Machine-learning estimates, not calculations

formula, theory, remark, work of separation [J/m²]
AlAs(100) with a LaRu2(100) overlayer, ML-r2SCAN+rVV10, this method failed a lab check: work of separation, 3.13